These calculated values have been blurred a little, so none is exact

According to approximate HSE06, the C_O-Sn_Ga pair in β-Ga2O3 (remark: C_O–Sn_Ga(+5) may not be converged) has a ε(+5/+1) above the valence band maximum of 2.2 eV. According to approximate HSE06, a nearest-neighbor pair of a vacant oxygen site and fluorine at an oxygen site in ferroelectric orthorhombic HfO2 has a transition level above valence band (-1/-3) of 5.58 eV. According to approximate HSE06, a complex of one N atom in place of a host O atom and a vacancy on the O sublattice at nearest-neighbour separation in α-Al2O3 has a ε(+2/+1) − E_V of 1.7 eV. According to approximate HSE06, interstitial H beside a Ga atom occupying a Mg site in rock-salt MgO has a transition level for 0/-2 relative to the VBM of 5.92 eV.